Estimates for ideal, clean interfaces

Task: estimate the ML-predicted r2SCAN+rVV10 result for Rh(001) on Ta-ended Ta2N(0001) (ε-Fe2N structure) (remark: this method has passed no lab check, and failed one on pairs that react).
Answer: work of interfacial separation per unit area 7.03 J m⁻²

Task: estimate the ML-predicted r2SCAN+rVV10 result for P63/mmc La(0001) on Fm-3m Au(100).
Answer: interface separation energy 3.21 J m⁻²

Task: estimate the ML-predicted r2SCAN+rVV10 result for P42/nmc ZrO2(100) on Pnma BaI2(101).
Answer: interface separation energy 0.65 J m⁻²

Q: What does ML-predicted r2SCAN+rVV10 give for Ir4Si5(001) (P2_1/m) covered by LiZn(100) (Fd-3m)?
A: The interface separation energy is 2.46 J m⁻².

Task: estimate the ML-predicted r2SCAN+rVV10 result for Aea2 Si2CN4(100) on P42/mnm GeO2(100).
Answer: interface separation energy 1.64 J m⁻²

Q: What does ML-predicted r2SCAN+rVV10 give for Cs2GeF6(111) (Fm-3m) covered by Ir2Si(001) (Pnma) (remark: this method failed a lab check: work of separation)?
A: The interface separation energy is 0.35 J m⁻².

Task: estimate the ML-predicted r2SCAN+rVV10 result for BAsO4(100) (I-4) covered by TaNi2(001) (I4/mmm) (remark: this method failed a lab check: work of separation).
Answer: interface separation energy 0.87 J m⁻²

Q: What does ML-predicted r2SCAN+rVV10 give for R-3m CuGaO2(01-12) on P-1 Nb2Se9(010)?
A: The interface separation energy is 0.63 J m⁻².

Task: estimate the ML-predicted r2SCAN+rVV10 result for SrIn2P2(0001) (P6_3/mmc) covered by Ni3Se2(10-11) (R32) (remark: this method failed a lab check: work of separation).
Answer: interface separation energy 1.33 J m⁻²

Q: What does ML-predicted r2SCAN+rVV10 give for Au2O3(010) (Fdd2) covered by Ru4Si3(001) (Pnma) (remark: this method failed a lab check: work of separation)?
A: The interface separation energy is 3.74 J m⁻².

Q: What does ML-predicted r2SCAN+rVV10 give for Zr2Ni(211) (I4/mcm) covered by CuAu(110) (P4/mmm)?
A: The interface separation energy is 3.82 J m⁻².

Task: estimate the ML-predicted r2SCAN+rVV10 result for BaCl2(001) (Pnma) covered by TaN(100) (Fm-3m) (remark: this method failed a lab check: work of separation).
Answer: interface separation energy 0.58 J m⁻²

Q: What does ML-predicted r2SCAN+rVV10 give for P42/mnm ZnF2(100) on P42/mnm ZnSb2O6(100)?
A: The interface separation energy is 2.21 J m⁻².

Task: estimate the ML-predicted r2SCAN+rVV10 result for Pm-3m CoGa(110) on Pm-3m YAg(110).
Answer: interface separation energy 2.84 J m⁻²

Q: What does ML-predicted r2SCAN+rVV10 give for Sn(110) (I4_1/amd) covered by Ru5Si3(010) (Pbam)?
A: The interface separation energy is 2.86 J m⁻².

Task: estimate the ML-predicted r2SCAN+rVV10 result for Ca(110) (Fm-3m) covered by ZrSi(010) (Cmcm).
Answer: interface separation energy 1.59 J m⁻²